Learned estimates of DFT results for possibly hypothetical materials (not simulated directly):

[ML-r2SCAN+rVV10] GaIn2Sc3 [P4/mmm]: imaginary part of the dielectric constant due to interband transitions at 2 eV = 17.4
[ML-HSE06] PtPd3Th2O8 [P321]: estimated lowest direct bandgap including spin-orbit interaction = 1.88 eV